compound, space group, method, estimated bandgap [eV]
BaAs2O6, P21/c, ML-DD-r²SCANH, 6.38
Ba2Al2Se5, Pna21, ML-HSE06 hybrid DFT, 3.46
Na₂Hg₃S₄, Pbca, ML-HSE06 hybrid DFT, 2.44
ordered Rb₀.₅Na₀.₅AgBr₂, I222, ML-HSE06 hybrid DFT, 2.50
InTiSbO₆, P312, ML-HSE06 hybrid DFT, 4.03
SiP4S8, P-1, ML-G0W0 with spin-orbit coupling, 3.33
Ta₄Ti₄VBi₂, Immm, ML-HSE06 hybrid DFT, 0.00
SrBa7Ti12O32, Cm, ML-HSE06+D3, 3.83
Mg₃Se₂S, Ibam, ML-HSE06 hybrid DFT, 3.48
ThIrH, P6̄m2, ML-HSE06 hybrid DFT, 0.00
LuPu2F8, C2/m, ML-HSE06 hybrid DFT, 0.00
Sr3ZnPu2O9, P-3m1, ML-HSE06 hybrid DFT, 2.86
LiZnCo₃F₁₁, C2, ML-HSE06 hybrid DFT, 1.94
SnTaO₃N, P2₁, ML-HSE06 hybrid DFT, 3.42
Ca₃Ga₂Zn₄, C2/m, ML-HSE06 hybrid DFT, 0.00
CaAlBO₄, Pnma, ML-PBE0, 7.76